Approximate values from a learned model.

LaCoGe4 (Pmma, No. 51)
functional: ML-DFT (r2SCAN)
imaginary part of the dielectric constant due to interband transitions at 0.5 eV: 46

CaCuC (P42/mmc, No. 131)
functional: ML-DFT (r2SCAN)
imaginary part of the dielectric constant due to interband transitions at 0.5 eV: 13.6

FeCo3As4 (Pm, No. 6)
functional: ML-DFT (r2SCAN)
imaginary part of the dielectric constant due to interband transitions at 0.5 eV: 24.2

Mg2YS3 (C2/m, No. 12)
functional: ML-r2SCAN+rVV10
imaginary part of the dielectric constant due to interband transitions at 0.5 eV: 1.02

Y5Mg4Al (P4/mmm, No. 123)
functional: ML-DFT (r2SCAN)
imaginary part of the dielectric constant due to interband transitions at 0.5 eV: 37.8

F2PdIn (P4/mmm, No. 123)
functional: ML-DFT (r2SCAN)
imaginary part of the dielectric constant due to interband transitions at 0.5 eV: 1.72

Ca2YSnN (P4/mmm, No. 123)
functional: ML-DFT (r2SCAN)
imaginary part of the dielectric constant due to interband transitions at 0.5 eV: 10.2

Cu5Pd6Si (Immm, No. 71)
functional: ML-DFT (r2SCAN)
imaginary part of the dielectric constant due to interband transitions at 0.5 eV: 47